Surrogate-model predictions for materials that may not exist (not simulated directly)

Sn/SiGe (Ge fraction 0.21875) heterojunction grown on P0.75Ge0.25(110) / ML-HSE06+SOC (remark: this method failed a lab check) / conduction-band edge of Si0.78125Ge0.21875 above that of Sn 0.22 eV
Ge0.96875Sn0.03125/Si0.25Ge0.75 on Si0.5Ge0.5(001) / ML-HSE06+SOC (remark: this method failed a lab check) / conduction-band edge of Si0.25Ge0.75 above that of Ge0.96875Sn0.03125 -0.05 eV
In0.5625Al0.0625Ga0.375As/InGaP (In fraction 0.375) heterojunction grown on InP(001) / ML-HSE06+SOC (remark: this method failed a lab check) / conduction-band edge of In0.375Ga0.625P above that of In0.5625Al0.0625Ga0.375As 0.48 eV
In0.875Ga0.125As0.4375P0.5625/InAs on GaAs(001) / ML-HSE06+SOC (remark: this method failed a lab check) / conduction-band edge of InAs above that of In0.875Ga0.125As0.4375P0.5625 -0.29 eV
GaAsP (P fraction 0.625)/AlAs heterojunction grown on GaAs(110) / ML-HSE06+SOC (remark: this method failed a lab check) / conduction-band edge of AlAs above that of GaAs0.375P0.625 -0.10 eV
GaAsSb (Sb fraction 0.875)/AlAsSb (Sb fraction 0.875) heterojunction grown on InAs(001) / ML-HSE06+SOC (remark: this method failed a lab check) / conduction-band edge of AlAs0.125Sb0.875 above that of GaAs0.125Sb0.875 0.53 eV
GaAs/Zn0.5Cd0.5Se0.5625Te0.4375 heterojunction grown on Zn0.375Cd0.25Mg0.375Se(001) / ML-HSE06+SOC (remark: this method failed a lab check) / conduction-band edge of Zn0.5Cd0.5Se0.5625Te0.4375 above that of GaAs 0.23 eV
InAlAs (In fraction 0.5)/InAlSb (In fraction 0.3125) heterojunction grown on In0.75Al0.25As(001) / ML-HSE06+SOC (remark: this method failed a lab check) / conduction-band edge of In0.3125Al0.6875Sb above that of In0.5Al0.5As 0.54 eV
GaAsSb (Sb fraction 0.8125)/In0.6875Al0.1875Ga0.125P heterojunction grown on InP(001) / ML-HSE06+SOC (remark: this method failed a lab check) / conduction-band edge of In0.6875Al0.1875Ga0.125P above that of GaAs0.1875Sb0.8125 -0.13 eV
InGaP (In fraction 0.4375)/ZnMgS (Zn fraction 0.25) heterojunction grown on InP(001) / ML-HSE06+SOC (remark: this method failed a lab check) / conduction-band edge of Zn0.25Mg0.75S above that of In0.4375Ga0.5625P 0.54 eV
InGaAs (In fraction 0.375)/InAlAs (In fraction 0.5625) heterojunction grown on InP(001) / ML-HSE06+SOC (remark: this method failed a lab check) / conduction-band edge of In0.5625Al0.4375As above that of In0.375Ga0.625As 0.42 eV
GaAsP (P fraction 0.125)/In0.6875Al0.3125As0.5Sb0.5 heterojunction grown on GaAs(001) / ML-HSE06+SOC (remark: this method failed a lab check) / conduction-band edge of In0.6875Al0.3125As0.5Sb0.5 above that of GaAs0.875P0.125 -0.16 eV
Si0.0625Ge0.9375/Pb0.875Sn0.125 on Ge0.9Sn0.1(001) / ML-HSE06+SOC (remark: this method failed a lab check) / conduction-band edge of Pb0.875Sn0.125 above that of Si0.0625Ge0.9375 -0.05 eV
InGaAs (In fraction 0.0625)/InGaAs (In fraction 0.1875) heterojunction grown on In0.6875Ga0.3125Sb(001) / ML-HSE06+SOC (remark: this method failed a lab check) / conduction-band edge of In0.1875Ga0.8125As above that of In0.0625Ga0.9375As 0.04 eV
MgSSe (Se fraction 0.625)/In0.875Ga0.125As0.5P0.5 heterojunction grown on GaAs(001) / ML-HSE06+SOC (remark: this method failed a lab check) / conduction-band edge of In0.875Ga0.125As0.5P0.5 above that of MgS0.375Se0.625 -0.84 eV
In0.6875Ga0.3125As0.5P0.5/InAlAs (In fraction 0.5625) heterojunction grown on InP(001) / ML-HSE06+SOC (remark: this method failed a lab check) / conduction-band edge of In0.5625Al0.4375As above that of In0.6875Ga0.3125As0.5P0.5 0.30 eV
InGaAs (In fraction 0.3125)/AlAsSb (Sb fraction 0.75) heterojunction grown on GaSb(001) / ML-HSE06+SOC (remark: this method failed a lab check) / conduction-band edge of AlAs0.25Sb0.75 above that of In0.3125Ga0.6875As 1.15 eV
GaAsSb (Sb fraction 0.4375)/InP heterojunction grown on GaSb(001) / ML-HSE06+SOC (remark: this method failed a lab check) / conduction-band edge of InP above that of GaAs0.5625Sb0.4375 0.08 eV
InGaP (In fraction 0.4375)/InP heterojunction grown on InAs(001) / ML-HSE06+SOC (remark: this method failed a lab check) / conduction-band edge of InP above that of In0.4375Ga0.5625P -0.04 eV
MgSeTe (Te fraction 0.375)/ZnMgTe (Zn fraction 0.375) heterojunction grown on GaSb(110) / ML-HSE06+SOC (remark: this method failed a lab check) / conduction-band edge of Zn0.375Mg0.625Te above that of MgSe0.625Te0.375 0.40 eV
In0.5625Al0.4375P/InAs0.875P0.125 on InP(001) / ML-HSE06+SOC (remark: this method failed a lab check) / conduction-band edge of InAs0.875P0.125 above that of In0.5625Al0.4375P -0.81 eV
In0.9375Al0.0625As/In0.125Ga0.875As0.875Sb0.125 on InP(001) / ML-HSE06+SOC (remark: this method failed a lab check) / conduction-band edge of In0.125Ga0.875As0.875Sb0.125 above that of In0.9375Al0.0625As 0.21 eV
Al0.625Ga0.375As0.125P0.875/AlAs heterojunction grown on InP(001) / ML-HSE06+SOC (remark: this method failed a lab check) / conduction-band edge of AlAs above that of Al0.625Ga0.375As0.125P0.875 0.23 eV
CdTe/ZnMgTe (Zn fraction 0.5) heterojunction grown on CdTe(001) / ML-HSE06+SOC (remark: this method failed a lab check) / conduction-band edge of Zn0.5Mg0.5Te above that of CdTe 0.66 eV